Estimates, from a fitted model

compound | ML-estimated band-gap energy [eV]
CsSnI2.56Cl0.44 1.4
lead tantalum silver sulfide Pb0.08Ta0.92Ag7S6 1.4
Ga0.99Fe0.01Sb0.99Te0.01 0.70
BiAgTiCs4I12 1.2
Al10Ba8B12S41 3.8
praseodymium titanium cadmium oxide Pr2Ti3CdO10 3.2
TbP2Se6 1.8
CuS2O7 3.2
palladium lead chloride Pd3PbCl8 1.8
BaPtF4 3.2
Ga2AgPTe2 1.2
rubidium thallium magnesium telluride RbTlMgTe3 1.1
calcium cadmium chloride Ca0.9Cd0.1Cl2 6.8
TiCs2Se3O12 3.5
Ba0.2Cd0.8La2ZnO5 3.9
Sr2Fe3O6 2.1
MoSe1.98S0.02 1.5
Zn0.96Hg0.04Se (space group F-43m) 2.3
lanthanum bismuth lutetium selenide La0.75Bi2.25LuSe6 0.51
Sn2Zn3Mg2K2S10 2.8
Cs2ZnGe3Se6.8Fe1.2 1.4
Br3CdLi 4.4
In2As3BO12 4.2
SrZnMo3O8 1.4